Learned estimates of DFT results:

ML-r2SCAN+U run on Ba7BCu4Ir4O24 [Pc] finished: elastic shear modulus = 50 GPa
an ML model of a learned potential run on amorphous silicon-tellurium-sulfur (42 at.% Si, 42 at.% Te and 16 at.% S) finished: dens. = 3.56 g/cm³
ML-r2SCAN+rVV10 with HSE06 band edges run on 1L α-In2Se3 (tetrahedral In down) contacted by Co(10-10) (remark: this method failed a lab check) finished: Schottky barrier height for electrons = 0.20 eV
ML-r2SCAN run on tetragonal Eu2VMoO8 [#82] finished: predicted energy band gap = 0.00 eV